Output of a DFT surrogate

amorphous lithium lanthanum oxide (La/(Li+La) = 0.22) was studied in an ML model of a learned potential, where its density ρ equals 4.13 g/cm³.
Within an ML model of a learned potential, amorphous Al-Si-Sr-O-N (cation ratio Al:Si:Sr = 67:25:8, N/(N+O) = 0.39) is found to have a density ρ of 3.09 g/cm³.
Within an ML model of a learned potential, amorphous Ga–Si–Te–Se (2 at.% Ga, 17 at.% Si, 60 at.% Te and 21 at.% Se) is found to have a density ρ of 4.64 g/cm³.
amorphous As–Te–S (15 at.% As, 20 at.% Te and 65 at.% S) was studied in an ML model of a learned potential, where its density ρ equals 3.33 g/cm³.
amorphous Ge-Ta-O-N (cation ratio Ge:Ta = 53:47, N/(N+O) = 0.08) was studied in an ML model of a learned potential, where its density ρ equals 5.14 g/cm³.
Within an ML model of a learned potential, amorphous Sb38Mg31La20Al11 oxide is found to have a density ρ of 4.62 g/cm³.
Within an ML model of a learned potential, amorphous Sb–Te–Se (10 at.% Sb, 23 at.% Te and 67 at.% Se) is found to have a density ρ of 4.88 g/cm³.
amorphous MgSiAlTaOx (Mg:Si:Al:Ta = 42:27:19:12) was studied in an ML model of a learned potential, where its density ρ equals 3.61 g/cm³.
Within an ML model of a learned potential, amorphous Ge–As–Sb–Te (8 at.% Ge, 6 at.% As, 8 at.% Sb and 78 at.% Te) is found to have a density ρ of 5.70 g/cm³.
Within an ML model of a learned potential, amorphous Mg71Ta29 oxynitride with 23% N is found to have a density ρ of 5.16 g/cm³.
Within an ML model of a learned potential, amorphous Ga–Ge–As–Te (18 at.% Ga, 7 at.% Ge, 26 at.% As and 49 at.% Te) is found to have a density ρ of 5.16 g/cm³.
amorphous Si20As13Sb12Te55 was studied in an ML model of a learned potential, where its density ρ equals 4.86 g/cm³.